ML-DFT (r2SCAN) predicts that Hf2V2PdF14 [P-4] has a K0 of 46 GPa.